| compound | space group | system | method | electron work function [eV] |
|---|---|---|---|---|
| Cr3GaB (chromium gallium boride) | Pm-3m | (110) facet | ML-DFT-r2SCAN | 3.88 |